# Surrogate-model predictions for known or invented materials (not calculations)

Formula	Symmetry	Theory	Result
Sr2NiPaO6	Fm-3m	ML-r2SCAN+U	imaginary part of the interband dielectric function at 1.5 eV 1.25
Pt3La9Ca	C2/m	ML-DFT-r2SCAN	optical reflectivity R at 450 nm 54.1 %
Ba2Y3GeBiO10	I4/mmm	ML-DFT-r2SCAN	Young modulus 168 GPa
C2H8LiBrN2O4	P2_1/c	ML-r2SCAN+rVV10	bulk modulus (K) 16 GPa